Surrogate-model predictions (not first-principles results):

a Sc2Cd2Ba3P2S5(105) slab (space group I4/mmm, No. 139) was studied in ML-r2SCAN, where its E_vac − E_VBM equals 3.91 eV.